Machine-learning estimates for materials that may not exist:

Calculations on amorphous gallium-tellurium (14 at.% Ga and 86 at.% Te) with ML-r2SCAN+rVV10 (remark: a learned potential made the glass) yield a Young modulus of 20.6 GPa.